{"compound": "monolayer arsenene on Ag(110)", "method": "ML-r2SCAN+rVV10 with HSE06 band edges", "remark": "this method failed a lab check", "ΦBn [eV]": 0.5}
{"compound": "monolayer HfS2 on Ir(110)", "method": "ML-r2SCAN+rVV10 with HSE06 band edges", "remark": "this method failed a lab check", "ΦBn [eV]": 0.6}
{"compound": "monolayer PdS2 on ZrC(100)", "method": "ML-r2SCAN+rVV10 with HSE06 band edges", "remark": "this method failed a lab check", "ΦBn [eV]": 0.5}
{"compound": "monolayer Bi2Te3 on AuIn2(111)", "method": "ML-r2SCAN+rVV10 with HSE06 band edges", "remark": "this method failed a lab check", "ΦBn [eV]": -0.7}
{"compound": "monolayer HfSe2 on Re(10-10)", "method": "ML-r2SCAN+rVV10 with HSE06 band edges", "remark": "this method failed a lab check", "ΦBn [eV]": 0.3}
{"compound": "monolayer SnO on Re(0001)", "method": "ML-r2SCAN+rVV10 with HSE06 band edges", "remark": "this method failed a lab check", "ΦBn [eV]": 1.6}
{"compound": "1L-TiS3 in contact with Ir(100)", "method": "ML-r2SCAN+rVV10 with HSE06 band edges", "remark": "this method failed a lab check", "ΦBn [eV]": 0.1}
{"compound": "1L-GeSe in contact with NiSi2(111)", "method": "ML-r2SCAN+rVV10 with HSE06 band edges", "remark": "this method failed a lab check", "ΦBn [eV]": 1.0}
{"compound": "monolayer MoTe2 on Ta(100)", "method": "ML-r2SCAN+rVV10 with HSE06 band edges", "remark": "this method failed a lab check", "ΦBn [eV]": 0.7}
{"compound": "1L-arsenene in contact with HfN(100)", "method": "ML-r2SCAN+rVV10 with HSE06 band edges", "remark": "this method failed a lab check", "ΦBn [eV]": 0.4}
{"compound": "1L-PbI2 in contact with Co(0001)", "method": "ML-r2SCAN+rVV10 with HSE06 band edges", "remark": "this method failed a lab check", "ΦBn [eV]": 0.0}
{"compound": "monolayer ZrS2 on Bi(01-12)", "method": "ML-r2SCAN+rVV10 with HSE06 band edges", "remark": "this method failed a lab check", "ΦBn [eV]": 0.3}
{"compound": "monolayer GaS on Td-WTe2", "method": "ML-r2SCAN+rVV10 with HSE06 band edges", "remark": "this method failed a lab check", "ΦBn [eV]": 1.1}
{"compound": "monolayer MoTe2 on Ta(110)", "method": "ML-r2SCAN+rVV10 with HSE06 band edges", "remark": "this method failed a lab check", "ΦBn [eV]": 0.7}
{"compound": "1L-ZrS3 in contact with ZrTe2", "method": "ML-r2SCAN+rVV10 with HSE06 band edges", "remark": "this method failed a lab check", "ΦBn [eV]": 0.4}
{"compound": "1L-PdSe2 in contact with Re(10-10)", "method": "ML-r2SCAN+rVV10 with HSE06 band edges", "remark": "this method failed a lab check", "ΦBn [eV]": 1.3}